# Learned estimates of DFT results for materials that may not exist (not simulated directly)

With ML-RPBE, we obtain for the cubic CoO (100) surface (space group Fm$\bar{3}$m, #225) a DFT-RPBE adsorption energy E$_{ads}$ of H of 0.60 eV. Calculations on the tetragonal Ca$_3$Sb$_2$ (001) surface (space group P4/nmm, #129) with ML-RPBE yield a RPBE adsorption energy of CO of -0.30 eV. With ML-BEEF-vdW, on RPBE's structures, we obtain for the orthorhombic ordered Ta$_{0.2}$Nb$_{0.8}$N (105) surface (space group Immm, #71) a BEEF-vdW hydrogen adsorption energy E$_{ads}$ of -0.31 eV. Calculations on the (20-3) surface of Hf4C3 (space group C2/m) with an ML model of the study of adsorption in HSE06 (starting from r²SCAN's structures) yield a HSE06-calculated sulfur adsorption energy ΔE_S of -3.67 eV. Calculations on the (001) surface of V3SiB4 (space group Pmmm) with ML-r2SCAN yield an adsorption energy E$_{ads}$ of H at the r2SCAN level of -0.41 eV. With an ML model of the study of adsorption in HSE06 (starting from r²SCAN's structures), we obtain for the (100) surface of FeNp2CuO4Br2 (space group C222) an adsorption energy E$_{ads}$ of CO calculated with the HSE06 hybrid functional of -0.66 eV. Calculations on the (010) surface of Ca2MgZn2 (space group C2) with ML-RPBE yield a DFT-RPBE adsorption energy E$_{ads}$ of N of -1.02 eV. With ML-RPBE, we obtain for the tetragonal Zr$_5$Co$_2$Ga$_2$Zn$_2$ (001) surface (space group I4/mmm, #139) a DFT-RPBE adsorption energy E$_{ads}$ of Cl of -1.93 eV. With ML-r2SCAN, we obtain for the orthorhombic CaCdHf$_2$O$_6$ (010) surface (space group Pmc2$_1$, #26) an adsorption energy E$_{ads}$ of F at the r2SCAN level of 0.28 eV. Calculations on the (0001) surface of MoF (space group P-6m2) with an ML model of the study of adsorption in HSE06 (starting from r²SCAN+rVV10's structures) yield a HSE06-calculated hydrogen adsorption energy ΔE_H of -0.43 eV. Calculations on the (105) surface of Lu2GeTe (space group I41/amd) with ML-RPBE yield a DFT-RPBE adsorption energy E$_{ads}$ of S of -1.44 eV. With an ML model of the study of adsorption in HSE06+D4 (starting from r²SCAN's structures), we obtain for the (111) surface of Mn (space group Pm-3n) a chlorine adsorption energy E$_{ads}$ at the HSE06-D4 level of -2.16 eV.